A fitted model's guesses for possibly hypothetical materials (not calculations):

We ran ML-r2SCAN with HSE06 band edges on ErPt3/GaN (000-1) (remark: this method failed a lab check; 4f levels left out) and found that its electron barrier is 1.50 eV.
When MgGa2 on Si(110), with segregated B is calculated with ML-r2SCAN with HSE06 band edges (remark: this method failed a lab check), the electron barrier is 0.71 eV.
When Sc3In/diamond (001) is calculated with ML-r2SCAN with HSE06 band edges (remark: this method failed a lab check), the electron barrier is 3.93 eV.
When Hf5Si3/Si (111), with interfacial As is calculated with ML-r2SCAN with HSE06 band edges (remark: this method failed a lab check), the electron barrier is 0.40 eV.
We ran ML-r2SCAN with HSE06 band edges on CoSn2/ZnSe (110) (remark: this method failed a lab check) and found that its electron barrier is 1.00 eV.
We ran ML-r2SCAN with HSE06 band edges on Ni2Si/3C-SiC (110) (remark: this method failed a lab check) and found that its electron barrier is 0.60 eV.
When RuSb/c-BN (110) is calculated with ML-r2SCAN with HSE06 band edges (remark: this method failed a lab check), the electron barrier is 3.03 eV.
We ran ML-r2SCAN with HSE06 band edges on Pt3In/AlAs (110) (remark: this method failed a lab check) and found that its electron barrier is 0.94 eV.
When Zr2Rh/InAlP2 (001) is calculated with ML-r2SCAN with HSE06 band edges (remark: this method failed a lab check), the electron barrier is 0.93 eV.
We ran ML-r2SCAN with HSE06 band edges on HfIr3/Si (110), with interfacial Pt (remark: this method failed a lab check) and found that its electron barrier is 0.67 eV.
When W5Si3/Si (110), with interfacial Ga is calculated with ML-r2SCAN with HSE06 band edges (remark: this method failed a lab check), the electron barrier is 0.57 eV.
We ran ML-r2SCAN with HSE06 band edges on K/β-Ga2O3 (-201) (remark: this method failed a lab check) and found that its electron barrier is -0.14 eV.
When NbAl3/O-terminated diamond (110) is calculated with ML-r2SCAN with HSE06 band edges (remark: this method failed a lab check), the electron barrier is 3.08 eV.
When ScCu/O-terminated diamond (111) is calculated with ML-r2SCAN with HSE06 band edges (remark: this method failed a lab check), the electron barrier is 3.96 eV.
When FeB4/H-terminated diamond (111) is calculated with ML-r2SCAN with HSE06 band edges (remark: this method failed a lab check), the electron barrier is 4.88 eV.
When Zr5Si3 on AlN(10-10) is calculated with ML-r2SCAN with HSE06 band edges (remark: this method failed a lab check), the electron barrier is 2.38 eV.
When Mg2Cu/GaN (0001) is calculated with ML-r2SCAN with HSE06 band edges (remark: this method failed a lab check), the electron barrier is 1.10 eV.
When NiAl/AlGaN2 (10-10) is calculated with ML-r2SCAN with HSE06 band edges (remark: this method failed a lab check), the electron barrier is 1.86 eV.
We ran ML-r2SCAN with HSE06 band edges on CuSe2/GaAs (001) (remark: this method failed a lab check) and found that its electron barrier is 0.79 eV.
We ran ML-r2SCAN with HSE06 band edges on ScIr on Si(001) (remark: this method failed a lab check) and found that its electron barrier is 0.21 eV.
When MgCu2/ZnTe (001) is calculated with ML-r2SCAN with HSE06 band edges (remark: this method failed a lab check), the electron barrier is 0.87 eV.
We ran ML-r2SCAN with HSE06 band edges on Sc3Si5/Ge (001) (remark: this method failed a lab check) and found that its electron barrier is 0.19 eV.
We ran ML-r2SCAN with HSE06 band edges on Ta5Si3 on AlN(10-10) (remark: this method failed a lab check) and found that its electron barrier is 2.50 eV.
We ran ML-r2SCAN with HSE06 band edges on Au3In/GaAs (110) (remark: this method failed a lab check) and found that its electron barrier is 0.87 eV.
When Cr3Si on c-BN(001) is calculated with ML-r2SCAN with HSE06 band edges (remark: this method failed a lab check), the electron barrier is 3.26 eV.
We ran ML-r2SCAN with HSE06 band edges on VIr3/F-terminated diamond (001) (remark: this method failed a lab check) and found that its electron barrier is 1.39 eV.
We ran ML-r2SCAN with HSE06 band edges on TiGa3/AlGaN2 (0001) (remark: this method failed a lab check) and found that its electron barrier is 1.55 eV.
When MoN on AlGaSb2(001) is calculated with ML-r2SCAN with HSE06 band edges (remark: this method failed a lab check), the electron barrier is 0.57 eV.
We ran ML-r2SCAN with HSE06 band edges on LaPb3/CdS (0001) (remark: this method failed a lab check) and found that its electron barrier is -0.27 eV.
We ran ML-r2SCAN with HSE06 band edges on BePd/H-terminated diamond (001) (remark: this method failed a lab check) and found that its electron barrier is 4.91 eV.
When TiC/Ge (001) is calculated with ML-r2SCAN with HSE06 band edges (remark: this method failed a lab check), the electron barrier is 0.43 eV.
When IrSn2 on Si(110) is calculated with ML-r2SCAN with HSE06 band edges (remark: this method failed a lab check), the electron barrier is 0.67 eV.